A fitted model's guesses for known or invented materials.

With ML-r²SCAN+rVV10 with HSE06 band edges, we obtain for I41/amd YSi2(001) on P-3m1 MgBr2(0001), fit 2 (remark: this method failed a lab check) a Schottky barrier Φ$_{n}$ of 1.79 eV. Calculations on P6$_{3}$/mmc Tm(0001) on a R$\bar{3}$m KPrS$_{2}$(10$\bar{1}$4) substrate with ML-r²SCAN+rVV10 with HSE06 band edges (remark: this method failed a lab check; 4f levels left out) yield a Schottky barrier Φ$_{n}$ of 0.20 eV. With ML-r²SCAN+rVV10 with HSE06 band edges, we obtain for Fm$\bar{3}$m TiC(100) on a Pnma SrZrO$_{3}$(001) substrate (remark: this method failed a lab check) a Schottky barrier Φ$_{n}$ of 1.79 eV. With ML-r²SCAN+rVV10 with HSE06 band edges, we obtain for P-31c Ti6O(0001) on P42/nmc ZrO2(100), fit 2 (remark: this method failed a lab check) a Schottky barrier Φ$_{n}$ of 0.81 eV. With ML-r²SCAN+rVV10 with HSE06 band edges, we obtain for I4/mcm Ir3Si(101) on R-3m Sr3V2O8(0001) (remark: this method failed a lab check) a Schottky barrier Φ$_{n}$ of 1.49 eV. With ML-r²SCAN+rVV10 with HSE06 band edges, we obtain for Pm-3m HoRh(110) on R-3m Ba2NF(10-14) (remark: this method failed a lab check; 4f levels left out) a Schottky barrier Φ$_{n}$ of 0.20 eV. Calculations on P63/mmc Ti3Al(0001) on P42/mnm MgF2(100), fit 4 with ML-r²SCAN+rVV10 with HSE06 band edges (remark: this method failed a lab check) yield a Schottky barrier Φ$_{n}$ of 2.36 eV. With ML-r²SCAN+rVV10 with HSE06 band edges, we obtain for Fm$\bar{3}$m CoSi$_{2}$(111) on an Im$\bar{3}$ IrP$_{3}$(110) substrate (remark: this method failed a lab check) a Schottky barrier Φ$_{n}$ of 1.03 eV. With ML-r²SCAN+rVV10 with HSE06 band edges, we obtain for Pm$\bar{3}$n Nb$_{3}$Sn(110) on a F$\bar{4}$3m BeTe(110) substrate (remark: this method failed a lab check) a Schottky barrier Φ$_{n}$ of 1.17 eV. Calculations on Pm$\bar{3}$m ZrIr$_{3}$(111) on a P6$_{3}$/mmc YCuO$_{2}$(10$\bar{1}$0) substrate with ML-r²SCAN+rVV10 with HSE06 band edges (remark: this method failed a lab check) yield a Schottky barrier Φ$_{n}$ of 2.03 eV. With ML-r²SCAN+rVV10 with HSE06 band edges, we obtain for Cmcm TiSi$_{2}$(010) on a P6$_{3}$mc CdSe(11$\bar{2}$0) substrate (remark: this method failed a lab check) a Schottky barrier Φ$_{n}$ of -0.15 eV. With ML-r²SCAN+rVV10 with HSE06 band edges, we obtain for R-3m PdCoO2(01-12) on Fm-3m SrS(100) (remark: this method failed a lab check) a Schottky barrier Φ$_{n}$ of 1.95 eV. Calculations on Fm-3m Al(111) on Pm-3m Ca3PN(100) with ML-r²SCAN+rVV10 with HSE06 band edges (remark: this method failed a lab check) yield a Schottky barrier Φ$_{n}$ of 1.00 eV. Calculations on Pmmn RuB$_{2}$(001) on a Fm$\bar{3}$m RbH(100) substrate with ML-r²SCAN+rVV10 with HSE06 band edges (remark: this method failed a lab check) yield a Schottky barrier Φ$_{n}$ of 0.39 eV. With ML-r²SCAN+rVV10 with HSE06 band edges, we obtain for I4/mmm TiAl$_{3}$(001) on a R$\bar{3}$m KBiS$_{2}$(10$\bar{1}$4) substrate (remark: this method failed a lab check) a Schottky barrier Φ$_{n}$ of -0.19 eV. With ML-r²SCAN+rVV10 with HSE06 band edges, we obtain for P$\bar{3}$1m Ta$_{2}$N(0001) on a F$\bar{4}$3m SiGe(110) substrate (remark: this method failed a lab check) a Schottky barrier Φ$_{n}$ of 0.68 eV.